* orthorhombic Gd₃AlO₆ (gadolinium aluminum oxide) [Cmc2₁]: ML-r2SCAN and HSE06 static relative permittivity 14